Properties predicted by machine learning (not first-principles results):

Q: What does ML-r2SCAN give for YNi₂ (space group No. 194)?
A: The elastic tensor component C11 is 189 GPa.

Task: estimate the ML-r2SCAN result for CaPdSn₂Si (space group No. 107).
Answer: elastic tensor component C11 106 GPa

Task: estimate the ML-r2SCAN+rVV10 result for Ca3Ga2Sb4 (space group C2/c).
Answer: elastic tensor component C11 76 GPa

Task: estimate the ML-r2SCAN+rVV10 result for UWO5 (space group Pbcm).
Answer: elastic tensor component C11 377 GPa

Q: What does ML-r2SCAN give for SiCuPb (space group P63/mmc)?
A: The elastic tensor component C11 is 132 GPa.

Q: What does ML-r2SCAN+rVV10 give for AgMgInSe3 (space group Cm)?
A: The elastic tensor component C11 is 81 GPa.

Q: What does ML-r2SCAN+rVV10 give for Ca₄Se₃S (space group No. 65)?
A: The elastic tensor component C11 is 111 GPa.

Task: estimate the ML-r2SCAN result for Zr₄Sc₄Ti₃Fe₈Co (space group No. 25).
Answer: elastic tensor component C11 170 GPa

Task: estimate the ML-r2SCAN result for Sc₂Te₂Si₂O₁₃ (space group No. 2).
Answer: elastic tensor component C11 278 GPa

Task: estimate the ML-r2SCAN result for ThAg (space group No. 221).
Answer: elastic tensor component C11 105 GPa

Task: estimate the ML-r2SCAN+U result for PrCoB₅O₁₀ (space group No. 14).
Answer: elastic tensor component C11 263 GPa

Task: estimate the ML-r2SCAN result for Y2Mg2N3 (space group C2/m).
Answer: elastic tensor component C11 242 GPa

Task: estimate the ML-r2SCAN result for Ba2MgFe (space group P4/mmm).
Answer: elastic tensor component C11 37 GPa

Task: estimate the ML-r2SCAN result for CsZr6Ti3AgBi7 (space group P-62m).
Answer: elastic tensor component C11 113 GPa

Q: What does ML-r2SCAN give for Sr₂Rh₃InGa₄ (space group No. 156)?
A: The elastic tensor component C11 is 119 GPa.

Task: estimate the ML-r2SCAN result for MgZr₇Mn₃Si₄Ru (space group No. 25).
Answer: elastic tensor component C11 210 GPa

Q: What does ML-r2SCAN give for Ba₃Na₂La₆O₁₈ (space group No. 227)?
A: The elastic tensor component C11 is 138 GPa.

Task: estimate the ML-r2SCAN result for Ca2Pt2Al3Sn (space group Amm2).
Answer: elastic tensor component C11 137 GPa

Q: What does ML-r2SCAN give for SrMn₂Ga (space group No. 166)?
A: The elastic tensor component C11 is 101 GPa.

Task: estimate the ML-r2SCAN result for Y₂PaAl₄Pt₁₄ (space group No. 72).
Answer: elastic tensor component C11 273 GPa

Task: estimate the ML-r2SCAN+rVV10 and r2SCAN result for HgMg₂Te₂Se (space group No. 36).
Answer: elastic tensor component C11 63 GPa

Task: estimate the ML-r2SCAN result for CrRh₂V₄ (space group No. 71).
Answer: elastic tensor component C11 319 GPa

Q: What does ML-r2SCAN give for Mg3Rh4Si (space group I4/mmm)?
A: The elastic tensor component C11 is 280 GPa.

Task: estimate the ML-r2SCAN result for ZrRu6Bi6 (space group P6/mmm).
Answer: elastic tensor component C11 191 GPa